These calculated values have been blurred a little, so none is exact

* silicon, tin substituting for silicon beside aluminum in place of one silicon atom: approximate HSE06 (remark: Al_Si–Sn_Si(0) may not be converged) binding energy with pair and constituents neutral 0.51 eV
* germanium, In on Ge's site next to Si on Ge's site: approximate HSE06 association energy for In_Ge(-1) + Si_Ge(0) → In_Ge–Si_Ge(-1) -0.2 eV
* monoclinic HfO2 in P21/c, Mg on Hf's site next to Ti on Hf's site: approximate HSE06 binding energy, neutral complex from neutral partners 0.99 eV
* wurtzite GaN, nearest-neighbor pair of a sulfur atom occupying a nitrogen site and carbon in place of one nitrogen atom: approximate HSE06 neutral binding energy 2.74 eV
* A-La2O3, nearest-neighbor pair of an Y_La substitution and an Y_La substitution: approximate HSE06 (remark: a level of Y_La(-1) may be missing) complex binding energy, Y_La(-1) + Y_La(0) → Y_La–Y_La(-1) 0.29 eV
* wurtzite AlN in P63mc, germanium on the aluminum site paired with a Hf_Al substitution: approximate HSE06 E_B (neutral) 2.04 eV
* 4H-SiC, nearest-neighbor pair of a hydrogen atom at an interstitial site and an As_Si substitution: approximate HSE06 association energy for As_Si(+1) + H_i(-1) → As_Si–H_i(0) 0.87 eV
* cubic ZnSe, V_Zn-H_i complex: approximate HSE06 binding energy (positive if they attract) (between neutral defects) 3 eV
* α-Al2O3, complex of C in place of one O atom and a C atom occupying an O site: approximate HSE06 (remark: a level of C_O–C_O may be missing) binding energy, neutral complex from neutral partners 4.24 eV
* Hf0.5Zr0.5O2 in hafnia's polar orthorhombic form, with Hf and Zr in alternate (001) planes, substitutional Al on the Zr sublattice next to Y substituting for Zr: approximate HSE06 binding energy for Al_Zr(-1) + Y_Zr(-1) → Al_Zr–Y_Zr(-2) 0.01 eV
* β-Ga2O3 in C2/m, Fe in place of one Ga atom beside an Al atom occupying a Ga site: approximate HSE06 binding energy (positive if they attract) (Al_Ga(0) + Fe_Ga(0) → Al_Ga–Fe_Ga(0)) -0.22 eV
* zinc-blende AlAs, vacancy left by a missing As atom directly beside the Te-on-As substitution: approximate HSE06 (remark: Te_As–v_As can rearrange into a lower defect) association energy for Te_As(+1) + v_As(-1) → Te_As–v_As(0) 0.84 eV
* rutile GeO2 in P42/mnm, Ga_Ge-N_O pair: approximate HSE06 binding energy (positive if they attract) (Ga_Ge(-1) + N_O(-1) → Ga_Ge–N_O(-2)) -0.6 eV
* h-BN in P63/mmc, complex of a single H interstitial and one H atom in an interstitial position at nearest-neighbour separation: approximate HSE06 charge-conserving binding energy for H_i(-1) + H_i(+1) → H_i–H_i(0) 3.22 eV
* wurtzite ZnO, In_Zn-H_i complex: approximate HSE06 pair binding energy at total charge +2 -0.54 eV
* InGaZnO4 in P2/m, substitutional Si on the Ga sublattice next to substitutional Sn on the Ga sublattice, an ordered alloy: approximate HSE06 energy lowering upon pairing, Si_Ga(+1) + Sn_Ga(+1) → Si_Ga–Sn_Ga(+2) -0.14 eV
* zinc-blende GaAs, interstitial H and Be occupying one Ga site on neighbouring sites: approximate HSE06 binding energy for all-neutral constituents 1.95 eV
* monoclinic ZrO2 in P21/c, Si on the Zr sublattice and the Y_Zr substitutional defect side by side: approximate HSE06 (remark: the host may rearrange around Si_Zr–Y_Zr(+1)) fixed-charge binding energy (q = +1) 0.11 eV
* zinc-blende GaP, interstitial H atom as a nearest neighbour of substitutional O on the P site: approximate HSE06 binding energy, neutral complex from neutral partners 2.66 eV
* alpha-quartz SiO2 in P3221, Ga_Si-Ga_Si complex: approximate HSE06 stabilization energy of the pair in Ga_Si(-1) + Ga_Si(0) → Ga_Si–Ga_Si(-1) 0.29 eV
* rock-salt MgO, vacant O site beside a Ti_Mg substitution: approximate HSE06 binding energy (positive if they attract) (Ti_Mg(+2) + v_O(+1) → Ti_Mg–v_O(+3)) -0.85 eV
* zinc-blende SiGe in F-43m, complex of As substituting for Si and the As-on-Si substitution at nearest-neighbour separation, an ordered alloy: approximate HSE06 (remark: As_Si–As_Si(+2) can rearrange into a lower defect; As_Si–As_Si can rearrange into a lower defect) binding energy (Fermi level at mid-gap) -0.44 eV
* ZrSiO4 in I41/amd, V_Zr vacancy beside phosphorus substituting for silicon: approximate HSE06 (remark: P_Si–v_Zr can rearrange into a lower defect) association energy for P_Si(+1) + v_Zr(-2) → P_Si–v_Zr(-1) 1.24 eV
* Si2N2O in Cmc21, vacant O site next to a V_O vacancy: approximate HSE06 binding energy evaluated at the conduction band's bottom -0.36 eV